Surrogate-model predictions

LiZn(110) on top of InTaO4(110)
functional: ML-predicted r2SCAN+rVV10
remark: this method failed a lab check: work of separation
separation work: 2.12 J m⁻²

Fddd RuAl2(001) on P63/mmc Sc2O2S(0001)
functional: ML-predicted r2SCAN+rVV10
separation work: 0.92 J m⁻²

Fm-3m CoSi2(111) on P63/mmc Cr2AlC(0001)
functional: ML-predicted r2SCAN+rVV10
separation work: 4.51 J m⁻²

tetragonal YSi2(001) on top of SmRh(100)
functional: ML-predicted r2SCAN+rVV10
separation work: 4.15 J m⁻²